Estimates, from a fitted model

For each compound: ML-estimated ionization energy [electron volts]; ML-estimated bandgap [eV]; ML-estimated shear modulus [GPa]
Cs6Tl3Bi4SbBr24: 6.5 2.43 6.7
CsZn0.85Sr0.15TiF6: 5.3 3.20 22.3
Rb4CuO3: 2.7 1.42 11.1
GeH5CN2Cl3: 7.4 4.11 6.1
CoSnS3: 6.1 1.11 27.9
Sn0.5Ni0.5O: 5.2 1.46 33.1
Cu1.4Li0.6SnS3: 5.5 1.34 24.0
GeO1.52Se0.48: 7.6 3.60 22.7
CRb6NSiBr3: 3.2 2.25 7.2
Cd3Te2Se: 6.0 1.40 15.0
SrZn1.98Cd0.02P2: 4.8 1.67 45.3
F [P63/mmc]: 11.7 6.33 3.49
Ga0.8Al0.2Sb: 4.9 0.93 33.0
SnH5CN2Cl3 [Amm2]: 6.8 3.37 6.0